Crystal & Symmetry & System & Theory & Remark & (-/0) charge transition level above the VBM [eV] \\
\hline
La3ZnAlS7 & P63 & Cr on Zn's site & ML-HSE06 hybrid DFT & further charges may be stable & 2.46 \\
Li2In2SiSe6 & Cc & lithium vacancy & ML-r2SCAN+rVV10 with HSE06 band edges & further charges may be stable & 0.69 \\
AgC3N2H6S & P-1 & germanium substitutional on nitrogen & ML-HSE06 hybrid DFT & further charges may be stable & 2.33 \\
Ga8As7P & F-43m & Mg on Ga's site & ML-HSE06 hybrid DFT & further charges may be stable & 0.03 \\
Zn8B12O25 & P-43m & germanium substitutional on boron & ML-r2SCAN with HSE06 band edges & further charges may be stable & 4.05 \\
GeO2 & P3121 & aluminum substitutional on germanium & ML-r2SCAN with HSE06 band edges & further charges may be stable & 2.15 \\
MgGeP2 & I-42d & P on Mg's site & ML-HSE06 hybrid DFT & further charges may be stable & 1.47 \\
ZrS2 & P-3m1 & niobium substitutional on zirconium & ML-HSE06 hybrid DFT & further charges may be stable & 1.47 \\
AgScP2O7 & P21/c & vanadium substitutional on silver & ML-DD-RSH-CAM & further charges may be stable & 6.44 \\
In2O3 & C2/m & Ta on In's site & ML-r2SCAN with HSE06 band edges & further charges may be stable & 3.33 \\
SrCuSbOSe2 & P21/m & nitrogen substitutional on oxygen & ML-HSE06 hybrid DFT & further charges may be stable & 0.02 \\
Ba2GaGeN & P21/m & K on Ba's site & ML-HSE06 hybrid DFT & further charges may be stable & 0.00 \\
BaLa2PtO5 & P4/mbm & nitrogen substitutional on lanthanum & ML-HSE06 hybrid DFT & further charges may be stable & 1.40 \\
Cu2CdSiSeS3 & Cm & indium substitutional on cadmium & ML-r2SCAN with HSE06 band edges & further charges may be stable & 1.76 \\
MgAl2SnN4 & I-42m & Al on Sn's site & ML-r2SCAN with HSE06 band edges & further charges may be stable & 0.96 \\
BaBPO5 & P3221 & gold substitutional on barium & ML-r2SCAN with HSE06 band edges & further charges may be stable & 2.44 \\
Sc2TeSe2 & Immm & nitrogen substitutional on tellurium & ML-r2SCAN+rVV10 with HSE06 band edges & further charges may be stable & 0.00 \\
BaYAgSe3 & Cmcm & K on Ba's site & ML-r2SCAN+rVV10 with HSE06 band edges & further charges may be stable & 0.03 \\
MgTe2O5 & Pbcn & P on O's site & ML-HSE06 hybrid DFT & further charges may be stable & 1.70 \\
Ho2Sn2O5S2 & I4/mmm & holmium antisite on the tin site & ML-r2SCAN with HSE06 band edges & further charges may be stable; 4f levels left out & 0.22 \\
La2Pd2O5 & P42/m & nitrogen substitutional on oxygen & ML-HSE06 hybrid DFT & further charges may be stable & 1.54 \\
SrGa2S4 & Fddd & gallium antisite on the strontium site & ML-HSE06 hybrid DFT & further charges may be stable & 1.65 \\
Cd2GaF7 & Pnma & cadmium antisite on the fluorine site & ML-r2SCAN with HSE06 band edges & further charges may be stable & 5.25 \\
Fr2RbF3 & Immm & manganese substitutional on francium & ML-r2SCAN with HSE06 band edges & further charges may be stable & 5.99 \\
Na2MgZn2F8 & C2/m & strontium substitutional on sodium & ML-HSE06 hybrid DFT & further charges may be stable & 6.60 \\
BaSrZn2In2Cl6F6 & P-1 & barium antisite on the indium site & ML-r2SCAN with HSE06 band edges & further charges may be stable & 2.36 \\
GaSe & P-6m2 & N on Se's site & ML-HSE06 hybrid DFT & further charges may be stable & 0.21 \\
ZrO2 & P212121 & Ni on O's site & ML-r2SCAN with HSE06 band edges & further charges may be stable & 3.95 \\
CdBe2S3 & Fdd2 & lithium substitutional on beryllium & ML-HSE06 hybrid DFT & further charges may be stable & 0.37 \\
CaMgGe2O6 & C2/c & lithium substitutional on calcium & ML-r2SCAN with HSE06 band edges & further charges may be stable & 1.46 \\
LaInO3 & Pnma & nitrogen substitutional on oxygen & ML-r2SCAN with HSE06 band edges & further charges may be stable & 1.94 \\
Na2S & Fm-3m & phosphorus substitutional on sulfur & ML-r2SCAN with HSE06 band edges & further charges may be stable & 2.23 \\